Surrogate-model predictions

We ran ML-predicted r2SCAN+rVV10 on P-3m1 La2O2S(0001) with a P6_3/mmc NbSe2(0001) overlayer (remark: this method failed a lab check: work of separation) and found that its work of separation per unit area is 0.5 J m⁻².

When Fm-3m Au(100) on R-3m PtCoO2(0001) is calculated with ML-predicted r2SCAN+rVV10, the work of separation per unit area is 4.01 J m⁻².

When Pnma Ca3SiO(100) with an Im-3m Ta(110) overlayer is calculated with ML-predicted r2SCAN+rVV10 (remark: this method failed a lab check: work of separation), the work of separation per unit area is 1.23 J m⁻².

When R3m GeTe(11-20) on P41212 SiO2(100) is calculated with ML-predicted r2SCAN+rVV10, the work of separation per unit area is 1.42 J m⁻².

When a Na(110)/TaN-terminated tungsten carbide-type TaN(10−11) stack is calculated with ML-predicted r2SCAN+rVV10 (remark: this method has passed no lab check, and failed one on pairs that react), the interface separation energy is 1.25 J m⁻².

When R-3m RbNdSe2(10-14) with a Pnnm NiSb2(010) overlayer is calculated with ML-predicted r2SCAN+rVV10 (remark: this method failed a lab check: work of separation), the work of separation per unit area is 0.43 J m⁻².

When P-3m1 Ta2C(0001) with a Cmcm NbB(010) overlayer is calculated with ML-predicted r2SCAN+rVV10, the work of separation per unit area is 5.09 J m⁻².

We ran ML-predicted r2SCAN+rVV10 on P-4m2 AlInAs2(001) [zincblende (100)] with a Pm-3m Cu3Au(100) overlayer (remark: this method failed a lab check: work of separation) and found that its work of separation per unit area is 1.78 J m⁻².

When Pnnm FeSe2(001) with a Cmcm Hf3AlN(001) overlayer is calculated with ML-predicted r2SCAN+rVV10 (remark: this method failed a lab check: work of separation), the work of separation per unit area is 2.86 J m⁻².

We ran ML-predicted r2SCAN+rVV10 on Pnma Cr3C2(001) with a Pm-3m TaIr3(111) overlayer and found that its work of separation per unit area is 5 J m⁻².

When Fm-3m Ir(111) with a Fm-3m Co2MnSi(211) overlayer is calculated with ML-predicted r2SCAN+rVV10, the work of separation per unit area is 4.83 J m⁻².

When Pnma PbCl2(100) with a P-3m1 CaMg2Sb2(10-11) overlayer is calculated with ML-predicted r2SCAN+rVV10, the work of separation per unit area is 0.35 J m⁻².

We ran ML-predicted r2SCAN+rVV10 on P21212 Pd7Se4(010) on Pnnm CuSe2(010) and found that its work of separation per unit area is 1.33 J m⁻².

When Im-3m Ta(100) on Pnnm NiSb2(101) is calculated with ML-predicted r2SCAN+rVV10, the work of separation per unit area is 2.95 J m⁻².

We ran ML-predicted r2SCAN+rVV10 on P4/nmm TmOI(001) with an I4_1/a CaWO4(112) overlayer and found that its work of separation per unit area is 0.24 J m⁻².

When R-3m Sb(0001) on Pm-3m Cu3Au(110) is calculated with ML-predicted r2SCAN+rVV10, the work of separation per unit area is 1.31 J m⁻².